CdMgS (43.75% Cd)/Hg$_{0.125}$Zn$_{0.5625}$Cd$_{0.3125}$Se interface, (110) orientation, at the in-plane lattice constant of InAs$_{0.0625}$P$_{0.9375}$; ML-HSE06 + spin-orbit coupling (remark: this method failed a lab check); barrier height for electrons going from Cd$_{0.4375}$Mg$_{0.5625}$S to Hg$_{0.125}$Zn$_{0.5625}$Cd$_{0.3125}$Se -0.55 eV
SiGe (75% Ge)/GaAsP (18.75% P) interface, (110) orientation, at the in-plane lattice constant of Ge; ML-HSE06 + spin-orbit coupling (remark: this method failed a lab check); barrier height for electrons going from Si$_{0.25}$Ge$_{0.75}$ to GaAs$_{0.8125}$P$_{0.1875}$ 0.09 eV
AlGaN (62.5% Al)/InGaN (25% In) interface, (0001) orientation, at the in-plane lattice constant of ZnO; ML-HSE06 + spin-orbit coupling (remark: this method failed a lab check); barrier height for electrons going from Al$_{0.625}$Ga$_{0.375}$N to In$_{0.25}$Ga$_{0.75}$N -1.31 eV
In0.3125Al0.125Ga0.5625N/Al0.1875Ga0.8125N on AlN(10−10); ML-HSE06 + spin-orbit coupling (remark: this method failed a lab check); barrier height for electrons going from In$_{0.3125}$Al$_{0.125}$Ga$_{0.5625}$N to Al$_{0.1875}$Ga$_{0.8125}$N 0.92 eV
Al$_{0.75}$Ga$_{0.25}$As$_{0.5625}$Sb$_{0.4375}$/InGaP (31.25% In) interface, (001) orientation, at the in-plane lattice constant of InP; ML-HSE06 + spin-orbit coupling (remark: this method failed a lab check); barrier height for electrons going from Al$_{0.75}$Ga$_{0.25}$As$_{0.5625}$Sb$_{0.4375}$ to In$_{0.3125}$Ga$_{0.6875}$P -0.44 eV
InAlP (12.5% In)/In$_{0.1875}$Al$_{0.8125}$As$_{0.25}$P$_{0.625}$Sb$_{0.125}$ interface, (110) orientation, at the in-plane lattice constant of GaAs; ML-HSE06 + spin-orbit coupling (remark: this method failed a lab check); barrier height for electrons going from In$_{0.125}$Al$_{0.875}$P to In$_{0.1875}$Al$_{0.8125}$As$_{0.25}$P$_{0.625}$Sb$_{0.125}$ 0.08 eV
GaAsP (18.75% P)/ZnSe interface, (110) orientation, at the in-plane lattice constant of In$_{0.625}$Al$_{0.375}$P; ML-HSE06 + spin-orbit coupling (remark: this method failed a lab check); barrier height for electrons going from GaAs$_{0.8125}$P$_{0.1875}$ to ZnSe 0.11 eV
InAsP (56.25% P)/AlGaAs (37.5% Al) interface, (110) orientation, at the in-plane lattice constant of In$_{0.5625}$Al$_{0.4375}$P; ML-HSE06 + spin-orbit coupling (remark: this method failed a lab check); barrier height for electrons going from InAs$_{0.4375}$P$_{0.5625}$ to Al$_{0.375}$Ga$_{0.625}$As 0.53 eV
GaAs0.375Sb0.625/Al0.5625Ga0.4375P on AlAs0.6875P0.3125(001); ML-HSE06 + spin-orbit coupling (remark: this method failed a lab check); barrier height for electrons going from GaAs$_{0.375}$Sb$_{0.625}$ to Al$_{0.5625}$Ga$_{0.4375}$P -0.24 eV
Al0.6875Ga0.3125Sb/ZnTe on GaSb(001); ML-HSE06 + spin-orbit coupling (remark: this method failed a lab check); barrier height for electrons going from Al$_{0.6875}$Ga$_{0.3125}$Sb to ZnTe 0.08 eV
InAlAs (6.25% In)/InP interface, (110) orientation, at the in-plane lattice constant of Ge; ML-HSE06 + spin-orbit coupling (remark: this method failed a lab check); barrier height for electrons going from In$_{0.0625}$Al$_{0.9375}$As to InP -0.26 eV
AlSb/In$_{0.25}$Al$_{0.375}$Ga$_{0.375}$Sb interface, (001) orientation, at the in-plane lattice constant of GaSb; ML-HSE06 + spin-orbit coupling (remark: this method failed a lab check); barrier height for electrons going from AlSb to In$_{0.25}$Al$_{0.375}$Ga$_{0.375}$Sb -0.15 eV
GeSn (6.25% Sn)/GaAsSb (50% Sb) interface, (001) orientation, at the in-plane lattice constant of In$_{0.5}$Al$_{0.5}$P; ML-HSE06 + spin-orbit coupling (remark: this method failed a lab check); barrier height for electrons going from Ge$_{0.9375}$Sn$_{0.0625}$ to GaAs$_{0.5}$Sb$_{0.5}$ 0.26 eV
GaAsSb (43.75% Sb)/AlPSb (18.75% Sb) interface, (001) orientation, at the in-plane lattice constant of GaAs; ML-HSE06 + spin-orbit coupling (remark: this method failed a lab check); barrier height for electrons going from GaAs$_{0.5625}$Sb$_{0.4375}$ to AlP$_{0.8125}$Sb$_{0.1875}$ -0.38 eV
GaSb/In0.6875Ga0.3125P0.3125Sb0.6875 on InAs0.5625P0.4375(110); ML-HSE06 + spin-orbit coupling (remark: this method failed a lab check); barrier height for electrons going from GaSb to In$_{0.6875}$Ga$_{0.3125}$P$_{0.3125}$Sb$_{0.6875}$ -0.39 eV
In0.3125Al0.4375Ga0.25N/In0.0625Al0.9375N on In0.3125Al0.6875N(0001); ML-HSE06 + spin-orbit coupling (remark: this method failed a lab check); barrier height for electrons going from In$_{0.3125}$Al$_{0.4375}$Ga$_{0.25}$N to In$_{0.0625}$Al$_{0.9375}$N 1.28 eV
InAs/InAlP (56.25% In) interface, (001) orientation, at the in-plane lattice constant of InP; ML-HSE06 + spin-orbit coupling (remark: this method failed a lab check); barrier height for electrons going from InAs to In$_{0.5625}$Al$_{0.4375}$P 0.87 eV
Cd$_{0.1875}$Mg$_{0.8125}$S$_{0.6875}$Se$_{0.3125}$/SiGe (50% Ge) interface, (001) orientation, at the in-plane lattice constant of GaAs; ML-HSE06 + spin-orbit coupling (remark: this method failed a lab check); barrier height for electrons going from Cd$_{0.1875}$Mg$_{0.8125}$S$_{0.6875}$Se$_{0.3125}$ to Si$_{0.5}$Ge$_{0.5}$ -0.26 eV
In0.5Ga0.5P/In0.875Ga0.125P on GaAs(001); ML-HSE06 + spin-orbit coupling (remark: this method failed a lab check); barrier height for electrons going from In$_{0.5}$Ga$_{0.5}$P to In$_{0.875}$Ga$_{0.125}$P -0.30 eV
CdMgTe (62.5% Cd)/CdMgTe (81.25% Cd) interface, (001) orientation, at the in-plane lattice constant of Hg$_{0.4375}$Zn$_{0.5625}$Te; ML-HSE06 + spin-orbit coupling (remark: this method failed a lab check); barrier height for electrons going from Cd$_{0.625}$Mg$_{0.375}$Te to Cd$_{0.8125}$Mg$_{0.1875}$Te -0.17 eV
In0.25Al0.3125Ga0.4375As/Ge0.875Sn0.125 on In0.25Al0.75As(001); ML-HSE06 + spin-orbit coupling (remark: this method failed a lab check); barrier height for electrons going from In$_{0.25}$Al$_{0.3125}$Ga$_{0.4375}$As to Ge$_{0.875}$Sn$_{0.125}$ -0.27 eV
GaAs/Hg$_{0.1875}$Zn$_{0.1875}$Mg$_{0.625}$S interface, (110) orientation, at the in-plane lattice constant of GaAs; ML-HSE06 + spin-orbit coupling (remark: this method failed a lab check); barrier height for electrons going from GaAs to Hg$_{0.1875}$Zn$_{0.1875}$Mg$_{0.625}$S -0.14 eV
In0.875Ga0.125As/In0.9375Ga0.0625As0.5P0.5 on InAs0.625P0.375(001); ML-HSE06 + spin-orbit coupling (remark: this method failed a lab check); barrier height for electrons going from In$_{0.875}$Ga$_{0.125}$As to In$_{0.9375}$Ga$_{0.0625}$As$_{0.5}$P$_{0.5}$ 0.23 eV
InAlAs (75% In)/InGaSb (6.25% In) interface, (001) orientation, at the in-plane lattice constant of GaAs; ML-HSE06 + spin-orbit coupling (remark: this method failed a lab check); barrier height for electrons going from In$_{0.75}$Al$_{0.25}$As to In$_{0.0625}$Ga$_{0.9375}$Sb 0.37 eV